About these data: all values are estimated by a machine-learned model of the named method and are neither calculated nor measured. Some random noise has been added.

Property: relaxed separation work (lower of the values for leaving the impurity on the film or on the substrate); system: thallium(0001) on lithium metasilicate (100) (lithium metasilicate type) with B at 4.0 atoms per nm² where the two meet (remark: this method failed a lab check: a work of adhesion's change between two substrates); ML-r²SCAN+rVV10 value: about 0.4 J m⁻².
[ML-r²SCAN+rVV10] The relaxed work of adhesion for dititanium nitride (101) (anti-rutile type) covered first with 10.5 atoms/nm² of N and then with lanthanum(111) (remark: this method has passed no lab check, and failed one on pairs that react) is 3.0 J m⁻².
Using ML-DFT (r2SCAN), we find that the interfacial work of separation for the nickel monoaluminide (110)/hafnium oxide (111) (baddeleyite structure) junction incorporating 1/3 ML of B (remark: not checked against measurements) is 1.4 J m⁻².
Evaluating the work of separation after relaxation for lanthanum oxide (0001) (A-type sesquioxide type) coated with niobium(110), with 2.1 atoms/nm² of Al at the boundary (remark: not checked against measurements) with ML-DFT (r2SCAN) gives about 1.5 J m⁻².
